# Predictions of a model fitted to DFT for real and hypothetical materials (not calculations)

## BaPdIO6 [C2], (10-1) face
ML-RPBE results
hydrogen adsorption energy calculated with the RPBE functional: -1.62 eV